Machine-learning estimates, not calculations

Formula & Functional & Remark & Work of separation [J/m²] \\
\hline
fcc Ni(110)/hexagonal MoS$_{2}$(0001) stack & ML-estimated r2SCAN+rVV10 & this method failed a lab check: work of separation & 1.7 \\
Pm-3m BaNbO3(111) on P6/mmm YCo5(0001) & ML-estimated r2SCAN+rVV10 & - & 3.32 \\
hexagonal BeO(0001)B/orthorhombic TcP$_{3}$(100) stack & ML-estimated r2SCAN+rVV10 & - & 0.67 \\
trigonal Ta$_{2}$C(0001)/cubic Mo$_{3}$Ga(111) stack & ML-estimated r2SCAN+rVV10 & - & 4.87 \\